Surrogate-model predictions

Task: estimate the estimated r2SCAN+rVV10 result for P63/mmc NiSb(10-10) on P63/mmc Ti(0001).
Answer: work of separation 3.14 J/m²

Q: What does estimated r2SCAN+rVV10 give for V(110) on Hf-ended HfB2(0001) (aluminium diboride structure) (remark: this method has passed no lab check, and failed one on pairs that react)?
A: The work of separation is 4.74 J/m².

Q: What does estimated r2SCAN+rVV10 give for ZrO<sub>2</sub>(110) (Fm-3m) on a P<sub>2</sub>O<sub>5</sub>(100) (Pnma) substrate?
A: The work of separation is 0.54 J/m².

Task: estimate the estimated r2SCAN+rVV10 result for Ni<sub>3</sub>N(10-11) (P6<sub>3</sub>22) on a RbGeI<sub>3</sub>(100) (Pm-3m) substrate (remark: this method failed a lab check: work of separation).
Answer: work of separation 1.6 J/m²